Estimated by a model fitted to DFT

{"compound": "orthorhombic Pt3Ge2(001) grown on rhombohedral KPrS2(0001)", "method": "ML-r²SCAN+rVV10", "remark": "this method failed a lab check: work of separation", "work of interfacial separation [J/m²]": 0.5}
{"compound": "B2 TiRe(110) grown on monoclinic LaTaO4(100)", "method": "ML-r²SCAN+rVV10", "remark": "this method failed a lab check: work of separation", "work of interfacial separation [J/m²]": 1.7}
{"compound": "1T-PtTe2(0001) grown on trigonal La2O3(01-11)", "method": "ML-r²SCAN+rVV10", "remark": "this method failed a lab check: work of separation", "work of interfacial separation [J/m²]": 0.5}
{"compound": "TaN(10-10) [P-6m2] grown on tetragonal CuAlSe2(103)", "method": "ML-r²SCAN+rVV10", "remark": "this method failed a lab check: work of separation", "work of interfacial separation [J/m²]": 0.6}
{"compound": "MAX-phase Ti2AlN(0001) grown on rock-salt LaBi(100)", "method": "ML-r²SCAN+rVV10", "work of interfacial separation [J/m²]": 2.3}
{"compound": "TiSi2(001) [Cmcm] grown on orthorhombic Co2Si(100)", "method": "ML-r²SCAN+rVV10", "work of interfacial separation [J/m²]": 5.1}
{"compound": "cubic RuAl(111) grown on hexagonal Ti2AlC(0001)", "method": "ML-r²SCAN+rVV10", "work of interfacial separation [J/m²]": 5}
{"compound": "monoclinic Co2Al9(001) grown on α-Mg3Sb2(10-11)", "method": "ML-r²SCAN+rVV10", "remark": "this method failed a lab check: work of separation", "work of interfacial separation [J/m²]": 1.2}